Estimates for ideal, clean interfaces

compound; theory; remark; W_sep [J/m²]
cubic SrTiO3(110)/orthorhombic ScAlN2(010) [wurtzite (10-10)]; ML-r²SCAN+rVV10; -; 1.7
hexagonal Os(0001)/cubic ScPd3(111); ML-r²SCAN+rVV10; -; 4.7
tetragonal Zr3Te(110)/cubic PaIr3(110); ML-r²SCAN+rVV10; -; 6
P63/mmc V2GaC(0001) on P6/mmm CoSn(0001); ML-r²SCAN+rVV10; -; 5
cubic LaPt2(111)/cubic BaMoO3(100); ML-r²SCAN+rVV10; -; 3
trigonal Ge2Sb2Te5(0001)/rhombohedral YOF(0001); ML-r²SCAN+rVV10; -; 0.3
tetragonal Nb3B2(100)/trigonal PtSe2(0001); ML-r²SCAN+rVV10; -; 2
Cc BiScO3(010) on Pnma LaLuO3(001); ML-r²SCAN+rVV10; -; 2.7
InSe(0001) [P63/mmc]/cubic CaF2(111); ML-r²SCAN+rVV10; -; 0.3
cubic LuIr2(111)/tetragonal NbRu(101); ML-r²SCAN+rVV10; -; 5.1
orthorhombic HfSi(110)/hexagonal Be(10-11); ML-r²SCAN+rVV10; -; 2.6
La(001) bonded to monoclinic tungsten trioxide-structured WO3(010); ML-r²SCAN+rVV10; this method failed a lab check: a work of adhesion's change between two substrates; 3.3
cubic Au(100)/trigonal HfTe2(0001); ML-r²SCAN+rVV10; -; 0.8
tetragonal CoPt(101)/orthorhombic Cu2GeTe3(101); ML-r²SCAN+rVV10; -; 1.9
hexagonal MgTe(11-20)/rhombohedral CaCN2(01-12); ML-r²SCAN+rVV10; -; 0.5
Nb(110) bonded to monazite-structured LaPO4(001); ML-r²SCAN+rVV10; this method failed a lab check: a work of adhesion's change between two substrates; 1.2
I4/mmm Th2N2Te(102) on Fm-3m CaS(100); ML-r²SCAN+rVV10; -; 0.8
orthorhombic Ru5Si3(110)/orthorhombic HfGeTe4(010); ML-r²SCAN+rVV10; this method failed a lab check: work of separation; 1.8
Pna21 LiB3O5(100) on F-43m GaSb(110); ML-r²SCAN+rVV10; -; 0.5
Pm-3m MgPd(100) on P42/mnm MoO2(001); ML-r²SCAN+rVV10; -; 2.1
orthorhombic Ga(001)/cubic AlP(110); ML-r²SCAN+rVV10; this method failed a lab check: work of separation; 0.9
trigonal PtTe2(0001)/cubic PrMg(110); ML-r²SCAN+rVV10; -; 1.6
Ca(001) bonded to ζ-Fe2N-structured Mo2C(101); ML-r²SCAN+rVV10; this method has passed no lab check, and failed one on pairs that react; 2.3
I4/mmm Mn2Au(001) on Fm-3m CaO(100); ML-r²SCAN+rVV10; this method failed a lab check: work of separation; 2